crystal  space group  method  mean sound speed [km/s]
BaTe14Mg  R-3  ML-DFT-r2SCAN  1.68
Cr3SnPd  P4/mmm  ML-DFT-r2SCAN  2.79
Na2Mn(SO4)2(TeO3)2  P-1  ML-DFT-r2SCAN  2.68
Sr2Cu3Zn  P63/mmc  ML-DFT-r2SCAN  2.02
Sc4Mg3P  R-3m  ML-DFT-r2SCAN  3.69
CoIr2  Cmcm  ML-DFT-r2SCAN  3.24
Ba6Sr3Ca2  C2/m  ML-DFT-r2SCAN  1.55
neodymium orthotantalate  C2/c  ML-DFT-r2SCAN  3.18
ZnMn4Ga  C2/m  ML-DFT-r2SCAN  3.07
Ti3Co4As4  Pm  ML-DFT-r2SCAN  3.59
ScY3Ag4  P42/mcm  ML-DFT-r2SCAN  2.37
CrRh5Al4  P4/mmm  ML-DFT-r2SCAN  4.01
C4H20B20Se4  P-1  ML-r2SCAN+rVV10  2.00
ThFeH3  Cmcm  ML-DFT-r2SCAN  2.90
Hf2TiO3  P-3m1  ML-DFT-r2SCAN  3.88
Sr2CrF6  P21/c  ML-r2SCAN+U  2.47
Rb2LiBr3  Pnma  ML-r2SCAN+rVV10  1.71
Zn3Ga6As6SeS2  Pmc21  ML-DFT-r2SCAN  3.15
Ba2SiTe5  P-42m  ML-r2SCAN+rVV10  1.70
FrHf4AgP6O24  P1  ML-DFT-r2SCAN  2.99
Zr2MnZn6  P-3m1  ML-DFT-r2SCAN  2.66
Ba15Te8Se3S4  Cc  ML-r2SCAN+rVV10  2.25
La6AlAsO12  C2  ML-DFT-r2SCAN  3.03
DyBi2O4I  P4/mmm  ML-DFT-r2SCAN  2.46